Formula & Theory & Remark & Estimated optical gap E$_{opt}$ from Tauc extrapolation [eV] \\
\hline
melt-quenched amorphous Zr$_{33}$Se$_{25}$S$_{21}$P$_{21}$ & ML-r2SCAN with HSE06's shift & a learned potential made the glass; this method failed a lab check & 2.0 \\
amorphous La37Al34Hf29 oxide & ML-r2SCAN with HSE06's shift & a learned potential made the glass; this method failed a lab check & 5.7 \\